Estimated by a model fitted to DFT

crystal & system & method & result \\
\hline
monoclinic O$_{2}$Zr & Al substitutional on Zr neighboring a Na substitutional on Zr & ML-predicted HSE & pair binding energy for Al$_{Zr}$′ + Na$_{Zr}$′′′ → (Al$_{Zr}$-Na$_{Zr}$)′′′′ (energy released on pairing) -0.04 eV \\
monoclinic HfO$_{2}$ & Ti substitutional on Hf neighboring Cu at an interstitial site & ML-estimated HSE & pair binding energy for Ti$_{Hf}$′ + Cu$_{i}$′ → (Ti$_{Hf}$-Cu$_{i}$)′′ (energy released on pairing) 0.27 eV \\